Formula  Symmetry  System  Method  Remark  Result
Sr16Cu7NiO28  P1  Cu migration by the vacancy mechanism, charge: 2, path: the easiest  ML-r2SCAN+U on a learned potential's paths  -  migration barrier 2.05 eV
MgCrReO6(0001) slab  P312, No. 149  -  ML-r²SCAN  -  ionization energy 6.46 eV
SrAu2O4  I41/a, No. 88  calcium substitutional on strontium  ML-DD-RSH-CAM  further charges may be stable  transition level above valence band (+1/0) 0.47 eV
Cu(001) on NiGe(011) (MnP structure)  -  -  ML-r2SCAN+rVV10  this method failed a lab check  work of separation 2.58 J/m²
ScHf(CN2)2N  P3c1, No. 158  scandium-site vacancy  ML-HSE  further charges may be stable  transition level above valence band (0/-1) 1.09 eV
Rb5ThMn2Cu6Se12O8  P-1, No. 2  -  ML-r²SCAN  -  formation energy -1.14 eV per atom
amorphous Si81Mg10Ta9 oxide  -  -  ML-r²SCAN  a learned potential made the glass  formation energy -2.91 eV/atom
amorphous Si89Ta11 oxynitride with 25% N  -  -  an ML model of a learned potential  -  density 3.12 g/cm³
LaBi5As2S12  P21/m, No. 11  -  ML-r2SCAN+rVV10  -  estimated band gap 1.33 eV
Ni8Co  I4/mmm, No. 139  -  ML-r²SCAN  -  plasma frequency 6.53 eV
Tl5PaSe5  C2/m  -  ML-r2SCAN+rVV10, without spin-orbit coupling, over all directions  -  electron effective mass 2.46 electron masses
LaNiO3  P4/m, No. 83  -  ML-r2SCAN+U+rVV10  -  estimated band gap 0.00 eV